Q: What does ML-DFT-r2SCAN give for ZrCo8Zn3 (space group P3m1)?
A: The plasma energy is 3.71 eV.